Q: What does ML-r2SCAN give for CaSc9Si6Ni22Au8 [Fmmm]?
A: The √⟨v_F²⟩ is 3.02 ×10⁵ m/s.

Q: What does ML-r2SCAN give for Sr5MgRuO8 [R-3]?
A: The formation energy with SOC is -2.64 eV/atom.

Task: estimate the ML-r2SCAN result for IrMo2 [P63/mmc].
Answer: interband contribution to ε2 at 1.25 eV 43.7

Task: estimate the ML-r2SCAN result for Co3Ni24Si5 [Pm-3m].
Answer: largest atomic magnetic moment 2.24 μ_B

Task: estimate the ML-HSE06 result for MnBiSe [P2_13].
Answer: estimated direct band gap 0.82 eV

Task: estimate the ML-r2SCAN result for a neutral missing sulfur atom in RhRu2S6 [P4_2/mnm].
Answer: total magnetic moment change ΔM upon vacancy formation 0.002 μ_B

Task: estimate the ML-HSE06 result for TlMnF6 [P-1].
Answer: birefringence Δn 0.082

Task: estimate the ML-r2SCAN result for Sr2NiZn [P2_1/m].
Answer: absorption cross section per particle volume (C_abs/V) for a small sphere immersed in water, 400 to 700 nm 28.5 μm²/μm³

Q: What does ML-r2SCAN give for ordered Ta0.75Nb0.25FeB2 [Amm2]?
A: The average interband dielectric loss factor ε″ over the 800–2500 nm band is 39.8.

Q: What does ML-r2SCAN give for Ca2SnO4 [P4122] (at 300 K)?
A: The % of heat-carrying phonon scattering from 4ph processes is 2.65.

Task: estimate the ML-r2SCAN result for CuSrO2 [Cmme].
Answer: vibrational Helmholtz free energy at 298 K 16 meV per atom

Task: estimate the ML-r2SCAN result for Mn2Ag2Ge2RhNO12 [P4/nmm] (T = 300 K).
Answer: median heat-carrier speed 2.35 km/s